Surrogate-model predictions

SrGd2O4 (001)/Ba3As14 (010) interface | ML-predicted r²SCAN+rVV10 | work of separation: 0.77 J m⁻²
TiSi2 (010) [Fddd]/SrCaGe (001) interface | ML-predicted r²SCAN+rVV10 (remark: this method failed a lab check: work of separation) | work of separation: 1.77 J m⁻²
FeAl3Si2 (100)/Pd (100) interface | ML-predicted r²SCAN+rVV10 | work of separation: 4.53 J m⁻²
Cu (100)/Ti3O (0001) interface | ML-predicted r²SCAN+rVV10 | work of separation: 4.27 J m⁻²
Na (110)/In (001) interface | ML-predicted r²SCAN+rVV10 | work of separation: 0.96 J m⁻²
CuPN2 (110)/GeSe (100) interface | ML-predicted r²SCAN+rVV10 | work of separation: 0.65 J m⁻²
Mg (10-10)/MgTiO3 (01-12) interface | ML-predicted r²SCAN+rVV10 (remark: this method failed a lab check: work of separation) | work of separation: 1.1 J m⁻²
LaSF (001)/Ba2NF (0001) interface | ML-predicted r²SCAN+rVV10 | work of separation: 1.13 J m⁻²
Pt3Si (10-1)/Cu3TaS4 (110) interface | ML-predicted r²SCAN+rVV10 (remark: this method failed a lab check: work of separation) | work of separation: 1.25 J m⁻²
Bi (01-15)/LaH2 (110) interface | ML-predicted r²SCAN+rVV10 | work of separation: 1.2 J m⁻²
TaTe4 (100)/ZnSb2O6 (100) interface | ML-predicted r²SCAN+rVV10 (remark: this method failed a lab check: work of separation) | work of separation: 0.43 J m⁻²
Pnma Nb2C(100) on P-421m BaS3(101) | ML-predicted r²SCAN+rVV10 (remark: this method failed a lab check: work of separation) | work of separation: 3.19 J m⁻²